Compound, Symmetry, Theory, Electron-phonon resistivity at 300 K [μΩ-cm]
ScIrZn, "P4/nmm, tetragonal", ML-DFT (r2SCAN), 18.5
TiNb13Si10, "P4_2, tetragonal", ML-DFT (r2SCAN), 79
CaAuIn, "P6_3/mmc, hexagonal", ML-DFT (r2SCAN), 21.1
HfRh, "Cmcm, orthorhombic", ML-DFT (r2SCAN), 19.2
Tm4AuS2, "Cmcm, orthorhombic", ML-DFT (r2SCAN), 75
YNi3ZnAl, P2/m, ML-DFT (r2SCAN), 14.5
Gd5V2B6, "R-3m, rhombohedral", ML-DFT-PBEsol, 65
V4Ge15SbS26, "P4/mmm, tetragonal", ML-DFT-PBEsol, 143
NaZr7N8, Fm-3m, ML-PBEsol + SOC, 19.5
ScNb2Al3CoNi5, "I4/mmm, tetragonal", ML-DFT (r2SCAN), 42.7
TiCrC2, R-3m, ML-DFT-PBEsol, 51
ScTe2Se, Cmcm, ML-DFT (r2SCAN), 19.4
Hf2Zr2C3, "C2/c, monoclinic", ML-DFT-PBEsol, 19.3
Sr3BiO, "Pm-3m, cubic", ML-PBEsol + SOC, 37.2
Sr6Y6InAgSn4, "P-62m, hexagonal", ML-DFT (r2SCAN), 131
Cu3Ni4Ag2Pt6S20, "R32, rhombohedral", ML-DFT (r2SCAN), 106
Ta2PdSb3, "P-4m2, tetragonal", ML-PBEsol + SOC, 66
SrSn2Bi8Pd3Rh2, "Imm2, orthorhombic", ML-DFT (r2SCAN), 80
ordered W0.125Mo0.875, "Im-3m, cubic", ML-DFT (r2SCAN), 6.0
PmMg2Pt4Ge4, "I4/mmm, tetragonal", ML-DFT (r2SCAN), 36.6
YPd7As2, "I4/mmm, tetragonal", ML-DFT-PBEsol, 20.0
Ti6Ga4N, C2221, ML-DFT (r2SCAN), 104
Sr2CaAg4Zn3, "P-4m2, tetragonal", ML-DFT-PBEsol, 21.5
PrZnH, "Cmcm, orthorhombic", ML-DFT (r2SCAN), 45.4